Surrogate-model predictions

estimated r2SCAN+rVV10 run on P63/mmc Be(10-11) on P42/mnm V8N(100) finished: ideal work of separation (W_sep) = 4.79 J m⁻²
estimated r2SCAN+rVV10 run on R-3m B6P(01-12) on Pnma CaH2(001) finished: ideal work of separation (W_sep) = 2.34 J m⁻²
estimated r2SCAN+rVV10 run on PbTe(100) [Fm-3m] covered by Pt3Si(110) [C2/m] (remark: this method failed a lab check: work of separation) finished: ideal work of separation (W_sep) = 1.43 J m⁻²
estimated r2SCAN+rVV10 run on P6/mmm YGa2(0001) on Fm-3m Yb(100) finished: ideal work of separation (W_sep) = 2.22 J m⁻²
estimated r2SCAN+rVV10 run on P4/mmm CoPt(101) on I4/mcm Hf2Si(001) finished: ideal work of separation (W_sep) = 4.53 J m⁻²
estimated r2SCAN+rVV10 run on Ni(111) [Fm-3m] covered by Cu6Sn5(001) [C2/c] finished: ideal work of separation (W_sep) = 2.92 J m⁻²
estimated r2SCAN+rVV10 run on ZrTe3(001) [P21/m] covered by YIr2(100) [Fd-3m] finished: ideal work of separation (W_sep) = 1.81 J m⁻²
estimated r2SCAN+rVV10 run on BiOF(001) [P4/nmm] covered by Cu2ZnSnS4(100) [I-4] finished: ideal work of separation (W_sep) = 0.28 J m⁻²